compound & symmetry & theory & F_vib including zero-point energy at 298 K [meV per atom] \\
\hline
trigonal Ca3Nb2O18P4 & #147 & ML-r²SCAN & 62 \\
spinel Al2ZnSe4 & - & ML-r²SCAN & -13 \\
cubic SeRb2Sb & #225 & ML-r2SCAN+rVV10 & -80 \\
LiGa3F6 & Fm-3m & ML-r²SCAN & -3 \\
orthorhombic InMg2CuS4 & #31 & ML-r²SCAN & -5 \\
rhombohedral AlY2LaSe6 & #146 & ML-r2SCAN+rVV10 & -38 \\
rhombohedral MgRh6F12 & #148 & ML-r²SCAN & 16 \\
AuSb3(AsO4)6 & R3 & ML-r²SCAN & 51 \\
MgGe(SbO4)2 & C2/m & ML-r²SCAN & 58 \\
orthorhombic Sr2BeSe3 & #44 & ML-r2SCAN+rVV10 & -28 \\
orthorhombic Na2B2SeTe3 & #63 & ML-r²SCAN & -24 \\
triclinic W2NiLi2O8 & #2 & ML-r2SCAN+U & 52 \\